Estimated by a model fitted to DFT

Pm-3m VRh3(111) on Fm-3m Pt(111) by ML-r2SCAN+rVV10 → work of separation 5.16 J/m²